Rough figures, taken from calculations and perturbed at random.

According to approximate r2SCAN+rVV10 with HSE06 band edges, the conduction band lineup (Cu<sub>2</sub>MgSiSe<sub>4</sub> measured from AlGaN<sub>2</sub>) for the Cu<sub>2</sub>MgSiSe<sub>4</sub> (110)/AlGaN<sub>2</sub> (010) [wurtzite (10-10)] heterojunction equals about -0.3 eV.
Using approximate r2SCAN+rVV10 with HSE06 band edges, we find that the conduction band lineup (Si<sub>3</sub>Ge measured from MnO<sub>2</sub>) for the Si<sub>3</sub>Ge (210) [diamond structure (310)]/MnO<sub>2</sub> (100) heterojunction is about 0.18 eV.
Here the conduction band lineup (Ge measured from RuAs<sub>2</sub>) for the Ge (100)/RuAs<sub>2</sub> (101) heterojunction is given by approximate r2SCAN+rVV10 with HSE06 band edges as about -0.3 eV.
When the Sr<sub>3</sub>V<sub>2</sub>O<sub>8</sub> (01-12)/SiC (110) (F-43m) heterojunction is treated with approximate r2SCAN+rVV10 with HSE06 band edges, the conduction band lineup (Sr<sub>3</sub>V<sub>2</sub>O<sub>8</sub> measured from SiC) is about -0.70 eV.
For P21/c Pb2O3(100) on I4mm BaSrTi2O6(100) [perovskite (110)], approximate r2SCAN+rVV10 with HSE06 band edges gives the conduction band lineup (Pb<sub>2</sub>O<sub>3</sub> measured from BaSrTi<sub>2</sub>O<sub>6</sub>) as about -0.4 eV.
For the Na<sub>2</sub>S (111)/Te<sub>4</sub>O<sub>9</sub> (0001) heterojunction, the conduction band lineup (Na<sub>2</sub>S measured from Te<sub>4</sub>O<sub>9</sub>) at the approximate r2SCAN+rVV10 with HSE06 band edges level of theory is 1.6 eV.
The approximate r2SCAN+rVV10 with HSE06 band edges number for the conduction band lineup (ZnGeP<sub>2</sub> measured from ZnTe) of I-42d ZnGeP2(110) on F-43m ZnTe(110) is about 0.36 eV.
Question: For the GaSe (0001) (P6<sub>3</sub>/mmc)/K<sub>2</sub>S (111) heterojunction, what is the conduction band lineup (GaSe measured from K<sub>2</sub>S) in approximate r2SCAN+rVV10 with HSE06 band edges? Answer: -2.32 eV.
At the approximate r2SCAN+rVV10 with HSE06 band edges level, the conduction band lineup (WO<sub>3</sub> measured from HfS<sub>3</sub>) for the WO<sub>3</sub> (001)/HfS<sub>3</sub> (001) heterojunction is about -2.08 eV.
For the GdNbO<sub>4</sub> (110)/BAs (110) heterojunction (remark: 4f levels left out), we find the approximate r2SCAN+rVV10 with HSE06 band edges conduction band lineup (GdNbO<sub>4</sub> measured from BAs) to be 0.61 eV.
Method: approximate r2SCAN+rVV10 with HSE06 band edges; property: conduction band lineup (TiS<sub>2</sub> measured from BAs); structure: the TiS<sub>2</sub> (0001)/BAs (111)B heterojunction; value: about -1.3 eV.
We report the approximate r2SCAN+rVV10 with HSE06 band edges conduction band lineup (BaTiO<sub>3</sub> measured from ScAlO<sub>3</sub>) for the rhombohedral BaTiO<sub>3</sub> (11-20)/ScAlO<sub>3</sub> (100) heterojunction as -1.77 eV.
Turning to F-43m AlP(110) on C2/m Zn2V2O7(021), the approximate r2SCAN+rVV10 with HSE06 band edges conduction band lineup (AlP measured from Zn<sub>2</sub>V<sub>2</sub>O<sub>7</sub>) amounts to about 0.66 eV.
The predicted conduction band lineup (PbS measured from LaAlO<sub>3</sub>) for the PbS (110)/cubic LaAlO<sub>3</sub> (110) heterojunction, using approximate r2SCAN+rVV10 with HSE06 band edges, is about -2.6 eV.
